ML-DFT (r2SCAN) predicts that AgCa2Ta (space group P4/mmm, no. 123) has a formation enthalpy of 0.1 eV/atom. ML-hybrid DFT (HSE06) gives BrErSe (space group P21/c, no. 14) (remark: 4f levels left out) an estimated bandgap of 3.4 eV. ML-r²SCAN with HSE06's shift predicts that Al0.37La0.32Lu0.21Si0.1Ox glass (remark: a learned potential made the glass; this method failed a lab check) has an estimated E_Tauc of 5.8 eV. ML-r²SCAN+rVV10 predicts that C18H12CuBrN6S2 (space group P-1) has a shear modulus of 6 GPa. ML-DFT (r2SCAN) gives the (012) surface of dinickel silicide (Ni2Si) (space group Pnma, no. 62) a work function Φ of 4.9 eV. ML-DFT (r2SCAN) gives AuMgRbTe2 (space group Cmme, no. 67) a formation enthalpy of -0.9 eV/atom. ML-r²SCAN with HSE06's shift gives Al–Ge–Te glass (8 at.% Al, 25 at.% Ge and 67 at.% Te) (remark: a learned potential made the glass; this method failed a lab check) an estimated E_Tauc of 0.6 eV. ML-DFT (r2SCAN) predicts that Ti/ZnSe(001) has an interfacial energy σ of -0.6 J m⁻². ML-DFT (r2SCAN) predicts that F4HfOPb (space group Pbcm, no. 57) has a static dielectric constant κ of 25. ML-RPBE predicts that the (111) surface of La6Sb2Te6Ru3Rh2 (space group P4mm) has a hydrogen adsorption energy calculated with the RPBE functional of -0.6 eV. ML-DFT (r2SCAN) gives Fe–Co–Ni–B glass (61 at.% Fe, 14 at.% Co, 5 at.% Ni and 20 at.% B) (remark: a learned potential made the glass) a density of 7.6 g cm⁻³. ML-DFT (r2SCAN) predicts that the V_Ru⁰ defect in MgRuSn4 (space group I4/mcm, no. 140) (Ru-rich) has an E_f of 2.3 eV. ML-DFT (r2SCAN) gives Nb2PdTa2 (space group Fmmm, no. 69) an estimated bandgap of 0.0 eV. ML-DFT (r2SCAN) predicts that a neutral Ti vacancy in Ti7TeO16 (space group Cm) (Ti-rich) has an E_f of 10.2 eV. ML-DFT (r2SCAN) gives a dilute As impurity in tin (Sn) (space group I41/amd, no. 141) a solution energy relative to the elemental solute of 0.2 eV. ML-r²SCAN+rVV10 with HSE06 band edges predicts that an Ag(111) contact to single-layer WSe2 (remark: this method failed a lab check) has a φ_Bn of 0.5 eV.